ML estimates for materials that may not exist (not first-principles results):

Formula & Space group & Case & Theory & k$_{L}$ (no isotope scattering) [W/m-K] \\
\hline
orthorhombic BaCu(PO$_{4}$)F & #19 & temperature: 300 K & ML-DFT-r2SCAN & 1.62 \\